YSnBi₆Ir₃(100) (I-4m2) by ML-DFT (r2SCAN) -> workfunction 4.12 eV
GeGaSi(101) (Pnma) by ML-DFT (r2SCAN) -> workfunction 4.57 eV
Er₄MnN₄(001) (P4/nmm) by ML-DFT (r2SCAN) -> workfunction 2.47 eV
Fe₅SbAg₄(111) (P4/mmm) by ML-DFT (r2SCAN) -> workfunction 4.34 eV
Ca₃Ni₂Zn₉(011) (Immm) by ML-DFT (r2SCAN) -> workfunction 3.47 eV
SrCa₆Ga₃Rh(111) (Amm2) by ML-DFT (r2SCAN) -> workfunction 2.70 eV
Ag₃Zn₄Al₂(011) (Immm) by ML-DFT (r2SCAN) -> workfunction 4.31 eV
LiIn₂GeAs(0001) (R3m) by ML-DFT (r2SCAN) -> workfunction 3.18 eV